# Predictions of a model fitted to DFT (not first-principles results)

The (100) surface plane of CsCdInAs2 in No. 62 was studied in ML-r2SCAN+rVV10, where its ionisation energy equals 2.95 eV. Within ML-r²SCAN, the (21-30) surface plane of GaN (gallium nitride) in No. 186 is found to have an ionisation energy of 5.92 eV. Within ML-r²SCAN, the (111) surface of Y2HgRu(CN)6 in Fm-3m is found to have an ionisation energy of 5.88 eV. Within ML-r²SCAN, the (10-11) surface plane of PbZrO3 (lead zirconate) in No. 148 is found to have an ionisation energy of 5.56 eV. The (101) surface plane of SbCrO4 in No. 63 was studied in ML-r2SCAN+U+rVV10, where its ionisation energy equals 6.45 eV. The (001) surface plane of Ba5Ti2P6 in No. 15 was studied in ML-r2SCAN+rVV10, where its ionisation energy equals 2.98 eV. Within ML-r2SCAN+rVV10, the (001) surface plane of USe2Br2 in No. 2 is found to have an ionisation energy of 5.90 eV. Within ML-r2SCAN+rVV10, the (011) surface plane of C14H18O4 in No. 4 is found to have an ionisation energy of 5.57 eV. The (10-2) surface plane of Sb3PTe6 in No. 11 was studied in ML-r2SCAN+rVV10, where its ionisation energy equals 4.64 eV. Within ML-r2SCAN+rVV10, the (111) surface plane of CuMg2GaS4 in No. 31 is found to have an ionisation energy of 5.20 eV. Within ML-r²SCAN, the (102) surface plane of PdTaBO6 in No. 13 is found to have an ionisation energy of 7.22 eV. The (0001) surface plane of Sr3Mg8Sn(AsO4)8 in No. 147 was studied in ML-r²SCAN, where its ionisation energy equals 6.22 eV.